Estimates, from a fitted model

# ML-estimated Debye temperature [K]; ML-estimated polycrystalline bulk modulus [GPa]; ML-estimated shear modulus [GPa]; ML-estimated elastic modulus [GPa]; ML-estimated linear thermal expansion coefficient [10⁻⁶ K⁻¹]
Ni7Mo: 442 210 88 242 10.8
Yb0.94Fe3.9Os0.1Sb12.07: 287 90 54 130 13.2
KIr (Pm-3m): 152 38 14.8 38.3 24.5
La5CdPb3: 165 50 24.7 64 13.6
K1.8Rb0.2SnSb: 164 18 9.2 23.3 30.8
MgAlNi2: 423 130 56 143 15.0
Ba3Ge2P4: 266 45 25.6 64 11.7
TbSbSi: 309 80 47.9 118 11.7
CrYbGe2: 267 80 48.6 121 14.7
TiPd2In: 238 140 36.5 102 15.2
V4NiH6O6: 565 100 57 141 14.3
Nb4As5: 367 130 76 191 9.1
H7C6WICl2O3: 196 11 6.1 15.1 25.2
Cr3CuW2Se3S4: 277 79 38.3 96 9.7
Hf3GaBr15: 121 12 6.7 17.5 26.7
Ni3Tl2: 231 110 38.2 104 16.7
VPd2Sn0.2Ge0.8: 225 160 37.4 106 14.4
CrHS2: 361 52 32.7 81 13.3
CaGa2Bi2O7: 304 76 31.1 83 7.2
SiAg14Te9: 137 46 12.0 32.7 19.6
YCr6Sn6: 340 80 53 129 16.2
Sr1.9Ba0.1YCu3O6.85 (Pmmm): 440 120 67 169 14.5
LuNi0.9Co0.1Sb: 312 110 62 151 11.1
Si10H5NO3: 418 33 23.4 58 11.9
Gd2Cu3Sn2O8: 352 120 46.0 119 7.9
Ga3ZnN: 307 80 41.3 104 15.9
Cr3TaN: 453 250 122 312 8.5
Li3Sr2SbO6 (C2/m): 463 90 51 126 16.1
CeIn2P2 (Fddd): 262 65 35.5 90 11.7
Ba4Ni3O10: 338 110 45.4 120 12.6
Mg(MnAl)6: 505 100 69 170 15.9
Hf5Si2C: 336 160 100 246 8.1